1. Al2Te2S (P-6m2): ML-r2SCAN+rVV10 electron effective mass m* 0.40 mₑ
2. K3ScNp2Te6 (C2/m): ML-r2SCAN+rVV10 electron effective mass m* 0.55 mₑ
3. CdAlNpO6 (P-31c): ML-r²SCAN electron effective mass m* 22.4 mₑ
4. K3Cr3SnS8 (Pbam): ML-r²SCAN electron effective mass m* 1.00 mₑ
5. Sr2OCl2 (Ibam): ML-r2SCAN+rVV10 electron effective mass m* 0.46 mₑ
6. Y3Sb5O12 (I-43m): ML-r2SCAN, without spin-orbit coupling, over all directions electron effective mass m* 3.4 mₑ
7. NaCa3SbO6 (R-3c): ML-r²SCAN electron effective mass m* 0.45 mₑ
8. Ba3SrMn2Te2O12 (C2/c): ML-r2SCAN+U electron effective mass m* 0.50 mₑ
9. Mg2CdTe3 (Cc): ML-HSE06 with spin–orbit coupling electron effective mass m* 0.185 mₑ
10. Sc3InAg12Br24 (Fm-3m): ML-r2SCAN+rVV10 electron effective mass m* 0.65 mₑ
11. CsTlCrO4 (P21/m): ML-r²SCAN electron effective mass m* 5.7 mₑ
12. Al3In4GaSb8 (P4mm): ML-r2SCAN, without spin-orbit coupling, over all directions electron effective mass m* 0.101 mₑ